ML estimates (not calculations)

With ML-r2SCAN with HSE06 band edges, we obtain for a native gallium interstitial (Gaᵢ) in ordered In₁.₇₅Ga₀.₂₅Te₃ (C2/c) (growth conditions giving the lowest defect formation energy) (remark: further charges may be stable) a defect formation energy at mid-gap of 1.01 eV.
With ML-r2SCAN, we obtain for a neutral lithium monovacancy (V(Li)) in Li₂Si₆Al (Cm) (at the Li-rich extreme) a formation energy of 1.44 eV.